Approximate values: calculated results with some random noise added.

Turning to the carbon–vacancy pair (VSi–CSi) in diamond cubic elemental silicon, the approximate r²SCAN (+/0) defect level above the top of the valence band amounts to about 0.52 eV.
Approximate PBE0 (-/2-) defect level above the top of the valence band for F on O's site next to F on O's site in theta-Al2O3 (C2/m): 6.59 eV.
Approximate r²SCAN predicts the (-/2-) defect level above the top of the valence band for the silicon–beryllium complex (SiAs–BeGa) in ZB gallium(III) arsenide to be 0.70 eV.
The approximate r²SCAN data give the (0/-) defect level above the top of the valence band for the vacancy–nitrogen complex (VO–NO) in monoclinic hafnium dioxide (P2₁/c) as about 3.0 eV.
Turning to Ca on Al's site next to Y on Al's site in α-Al2O3 (R-3c), the approximate r²SCAN (0/-) defect level above the top of the valence band amounts to about 0.84 eV.
The value we adopt for the approximate r²SCAN (0/2-) defect level above the top of the valence band of Li on Zn's site next to interstitial H in zinc-blende ZnSe (F-43m) is about 2.1 eV.
Method: approximate PBE0; property: (6+/3+) defect level above the top of the valence band; structure: the gallium–carbon complex (Gaᵢ–C_O) in monoclinic gallia (remark: C_O–Ga_i(+6) may not be converged); value: about 2.2 eV.
The approximate r²SCAN (2-/4-) defect level above the top of the valence band for the strontium–magnesium complex (SrZr–MgZr) in monoclinic zirconium oxide (P2₁/c) (remark: the host may rearrange around Mg_Zr–Sr_Zr(-2)) is about 1.64 eV.
For Al on Ga's site next to N on O's site in beta-Ga2O3 (C2/m) (remark: Al_Ga–N_O(+5) may not be converged; Al_Ga–N_O(+4) has rearranged away from the named sites; the host may rearrange around Al_Ga–N_O(+4); the host may rearrange around Al_Ga–N_O(+5)), approximate HSE06 gives the (5+/4+) defect level above the top of the valence band as 0.43 eV.
In approximate HSE06, the (3-/5-) defect level above the top of the valence band associated with the vacancy–phosphorus complex (VSi–PSi) in β-trisilicon tetranitride (P6₃/m) (remark: P_Si–v_Si(-5) may not be converged; P_Si–v_Si can rearrange into a lower defect) is about 5.9 eV.
The approximate HSE06 functional places the (+/0) defect level above the top of the valence band for the scandium–lithium complex (ScMg–LiMg) in periclase (magnesia) at 0.2 eV.
Note that the approximate HSE06 (2+/0) defect level above the top of the valence band for F on O's site next to Hf on Al's site in theta-Al2O3 (C2/m) is 4.64 eV.
We consider the oxygen–oxygen complex (ON–ON) in wurtzite gallium(III) nitride (P6₃mc), for which the approximate HSE06 (2+/0) defect level above the top of the valence band is about 2.95 eV.
This section concerns the vacancy–hafnium complex (VN–HfSi) in β-trisilicon tetranitride, whose (-/2-) defect level above the top of the valence band in approximate HSE06 is about 4.65 eV.
For the (-/2-) defect level above the top of the valence band for the oxygen–magnesium complex (Oᵢ–Mg_Si) in 4H-carborundum, the approximate r²SCAN value is about 2.13 eV.
Question: For the titanium–fluorine complex (TiHf–FO) in hafnon (hafnium orthosilicate), what is the (-/3-) defect level above the top of the valence band in approximate r²SCAN? Answer: about 6.0 eV.
